A fitted model's guesses for real and hypothetical materials:

crystal & space group & system & method & remark & result \\
\hline
MnCr$_{2}$WF$_{12}$ & P2$_{1}$, #4 & - & ML-r2SCAN+U & - & electron effective mass m* 9.2 m₀ \\
KAsO3 & Pmna & K vacancy & ML-DFT-HSE06 & further charges may be stable & E(0/-1) - E$_{VBM}$ 1.03 eV \\
TiCr$_{2}$O$_{6}$ & P4$_{2}$/mnm, #136 & - & ML-DFT-HSE06 & - & predicted E$_{gap}$ 0.34 eV \\
CeZnAsN & C2/c, #15 & - & ML-DFT-r2SCAN & - & predicted E$_{gap}$ 0.50 eV \\
film of Ga (010) on TaC (110) & - & - & ML-r2SCAN+rVV10 & this method failed a lab check & interfacial work of separation 3.10 J/m^2 \\
Nb18Sn2B3S4 & Fm-3m & - & ML-DFT-r2SCAN & - & modulus of rigidity (G) 96 GPa \\
Ta$_{5}$As$_{2}$C$_{3}$(01$\bar{1}$2) surface & R$\bar{3}$m, #166 & - & an ML model of the study of adsorption in HSE06+D4 (starting from r2SCAN's structures) & - & H$_{2}$O adsorption energy (HSE06+D4) -0.96 eV \\
Ti$_{4}$Se & P2/c, #13 & - & ML-DFT-r2SCAN & - & plasma energy 1.75 eV \\
In0.875Al0.125P0.625Sb0.375/GaSb on AlSb(001) & - & - & ML-HSE06 with spin–orbit coupling & this method failed a lab check & valence band step from GaSb to In$_{0.875}$Al$_{0.125}$P$_{0.625}$Sb$_{0.375}$ -0.42 eV \\
glassy gallium-tellurium-selenium (10 at.% Ga, 52 at.% Te and 38 at.% Se) & - & - & ML-r2SCAN with HSE06's shift & a learned potential made the glass; this method failed a lab check & predicted Tauc gap 0.69 eV \\
glassy niobium-antimony-selenium (21 at.% Nb, 57 at.% Sb and 22 at.% Se) & - & - & ML-r2SCAN with HSE06's shift & a learned potential made the glass; this method failed a lab check & predicted Tauc gap 0.86 eV \\
Fm$\bar{3}$m ZrO$_{2}$ (110) with an I4$_{1}$md NbP (001) overlayer & - & - & ML-r2SCAN+rVV10 with HSE06 band edges & this method failed a lab check & Schottky barrier to the conduction band 0.97 eV \\
glassy germanium-silicon-tellurium-selenium (33 at.% Ge, 18 at.% Si, 20 at.% Te and 29 at.% Se) & - & - & ML-r2SCAN+rVV10 & a learned potential made the glass & energy of formation -0.07 eV atom⁻¹ \\
In$_{24}$Sn$_{9}$OsRu$_{2}$Rh & C2, #5 & - & ML-DFT-r2SCAN & - & modulus of rigidity (G) 24.3 GPa \\
Rb$_{2}$SbH$_{2}$I$_{4}$Br$_{3}$ & R3, #146 & - & ML-r2SCANh & without LO-TO splitting & top zone-centre optical mode 1568 cm^-1 \\
Zr$_{6}$MnAl$_{6}$ZnIr$_{10}$(010) surface & Pm, #6 & - & ML-DFT-r2SCAN & - & H adsorption energy (r2SCAN) -0.92 eV \\
ZrO$_{2}$ with a largely disordered AuLa metal gate & - & - & ML-DFT-r2SCAN & a learned potential made the glass; this method failed a lab check & Φ$_{m}$,eff 3.54 eV \\
DyAlWO6 & Pna21 & (310) surface & ML-DFT-r2SCAN & - & γ$_{surf}$ 1.32 J/m^2 \\
CoCu$_{4}$P$_{2}$ & P4$_{2}$/mnm, #136 & - & ML-DFT-r2SCAN & - & predicted E$_{gap}$ 0.00 eV \\
Ba$_{3}$HfO$_{6}$(11$\bar{2}$0) surface & R$\bar{3}$, #148 & - & ML-r2SCAN+rVV10 & - & ionization potential (IP) 3.41 eV \\
GaP(110) surface & F$\bar{4}$3m, #216 & - & ML-DFT-r2SCAN & - & C adsorption energy (r2SCAN) 4.10 eV \\
C$_{15}$H$_{18}$Br$_{2}$O$_{3}$ & P$\bar{1}$, #2 & - & ML-r2SCAN+rVV10 & - & hole effective mass 10.3 m₀ \\
Na$_{6}$Sc$_{3}$BiCl$_{18}$ & P$\bar{1}$, #2 & interchange of one Bi atom and one Na atom, charge: 0 & ML-r2SCAN+rVV10 & - & formation energy of a close antisite pair 0.77 eV \\
ordered In$_{0.5}$Al$_{0.5}$P & P$\bar{4}$2c, #112 & In self-interstitial (In$_{i}$), in the growth that favours it most & ML-r2SCAN+rVV10 with HSE06 band edges & further charges may be stable & ΔH$_{f}$ (E$_{F}$ = E$_{VBM}$ + E$_{g}$/2) 3.54 eV \\